Machine-learning estimates, not calculations

Calculations on In(001) (I4/mmm) deposited on Pt(110) (Fm-3m) with ML-r²SCAN+rVV10 yield a work of separation W_sep of 3.78 J/m2.
Calculations on SiO2(001) (α-cristobalite type) covered by Fe(110) with ML-r²SCAN+rVV10 (remark: this method failed a lab check: a work of adhesion's change between two substrates) yield a work of separation W_sep of 2.33 J/m2.